The following values are all machine-learning estimates of the named functional's results, rather than calculations or measurements. Some random noise has been added.

Surrogate DFT-r2SCAN | one vanadium atom in an interstitial position at the boundary between Si(111) and a film of BaGe (remark: an idealized interface) | segregation energy (negative when the best interface site is more stable than a site inside the semiconductor) | -1.51 eV
In this work, the film-substrate work of separation (including relaxation, with the impurity remaining on the surface where it is more stable) for the Mg(0001)/W-terminated W2B(001) (CuAl2 type) junction incorporating 10.3 atoms of H per square nanometre (remark: not checked against measurements) at the surrogate DFT-r2SCAN level is about 1.7 J/m^2.
Using surrogate DFT-r2SCAN, we find that the interfacial segregation energy for one Ru atom in an interstitial position where La meets SiGe(110) (remark: an idealized interface) is -1.6 eV.
As for a single As atom replacing Ge at the interface of Ni2Ge on Ge(110) (remark: an idealized interface), the interface segregation energy (lowest-energy interface site minus semiconductor bulk site) with surrogate DFT-r2SCAN comes out at -1.4 eV.
For reference, the surrogate r2SCAN+rVV10 separation energy per unit area (after relaxation, impurity kept on the side that minimizes the energy) for NaF(001) (rock salt type) covered first with Mn at a dose of 8.0e14 cm^-2 and then with Cr(110) (remark: this method failed a lab check: a work of adhesion's change between two substrates) is 1.0 J/m^2.
For interstitial Ni in the interfacial region of Nb3Rh (relaxed from COD 1538197)/Si(001) (remark: an idealized interface), the segregation energy (energy change on moving the dopant from inside the semiconductor to its most stable interface site) expected from surrogate DFT-r2SCAN is about -1.38 eV.
Next is the vacancy-centred AsV cluster in diamond cubic silicon (Fd-3m) with an interstitial Li atom attached, where surrogate DFT-HSE06 puts the interstitial trapping energy (energy before capture minus energy after, neutral charge states throughout) at about 1.7 eV.
The surrogate DFT-r2SCAN data give the segregation energy (negative when the best interface site is more stable than a site inside the semiconductor) for the Pt interstitial at the plane of contact between LaB6 and Si(111) (remark: an idealized interface) as -1.5 eV.
For interstitial Nb at the interface of Ta5B6 (relaxed from COD 1511648) on Si(110) (remark: an idealized interface), the best-site segregation energy expected from surrogate DFT-r2SCAN is -1.7 eV.
With exchange and correlation described by surrogate DFT-HSE06, the binding energy E$_b$ (positive if bound) for neutral pair from neutral constituents for a pair made of a nitrogen atom occupying an oxygen lattice site and a tellurium atom occupying an oxygen lattice site (N$_{\mathrm{O}}$–Te$_{\mathrm{O}}$) in anatase TiO$_2$ is about 1.1 eV.
